# Estimates from a network trained on simulations for possibly hypothetical materials

When a S antisite on the Se site (S_Se) in WSeS (R3m) (growth conditions giving the lowest defect formation energy) is calculated with ML-r2SCAN+rVV10 with HSE06 band edges (remark: further charges may be stable), the formation energy for EF in the middle of the band gap is -0.07 eV.
We ran ML-HSEsol on Cd9Te7Se2 (P-4m2) and found that its εs is 10.0.
When glassy Sb–P–Te–S (54 at.% Sb, 6 at.% P, 11 at.% Te and 29 at.% S) is calculated with ML-r2SCAN+rVV10 (remark: a learned potential made the glass), the Young's modulus is 24.7 GPa.
When Ba2ScO3Br (P-3) is calculated with ML-r2SCAN+U, the CBM effective mass is 0.72 m0.